# ML estimates for real and hypothetical materials (not simulated directly)

Calculations on amorphous Si0.77Zr0.14Al0.05Ca0.04O1.22N0.48 with ML-r2SCAN+rVV10 (remark: a learned potential made the glass) yield a formation energy per atom (E_form) of -2.48 eV per atom.